Task: estimate the ML-r2SCAN result for Sr2AgAu3 in Cm.
Answer: absorption of a small sphere in water (400 to 700 nm) 23.6 μm²/μm³

Task: estimate the ML-r2SCAN result for tetragonal Sc2GaRh9 intermetallic in P4/mmm.
Answer: absorption of a small sphere in water (400 to 700 nm) 13.1 μm²/μm³

Q: What does ML-r2SCAN give for orthorhombic Al2Rh2Ga intermetallic in Immm?
A: The absorption of a small sphere in water (400 to 700 nm) is 21.9 μm²/μm³.

Task: estimate the ML-r2SCAN result for rhombohedral Sc2CuIr16 intermetallic in R3m.
Answer: absorption of a small sphere in water (400 to 700 nm) 9.0 μm²/μm³

Q: What does ML-r2SCAN give for tetragonal AlAg5Sb (aluminum silver antimonide) in P4/mmm?
A: The absorption of a small sphere in water (400 to 700 nm) is 22.3 μm²/μm³.

Q: What does ML-r2SCAN give for trigonal Fe11Ge2Ir4Pd3W6 in P-3m1?
A: The absorption of a small sphere in water (400 to 700 nm) is 11.0 μm²/μm³.

Q: What does ML-r2SCAN give for tetragonal Ca2Pd3AuSb4 (calcium palladium gold antimonide) in P-4m2?
A: The absorption of a small sphere in water (400 to 700 nm) is 22.1 μm²/μm³.

Task: estimate the ML-r2SCAN result for tetragonal Hf3Mg12InPt8 intermetallic in P4/mmm.
Answer: absorption of a small sphere in water (400 to 700 nm) 18.7 μm²/μm³